Surrogate-model predictions for real and hypothetical materials (not simulated directly)

Crystal & Space group & Method & Tensile modulus [GPa] \\
\hline
MoAg8 & I4/mmm & ML-r2SCAN & 89 \\
BaPdY2 & #123 & ML-r2SCAN & 43 \\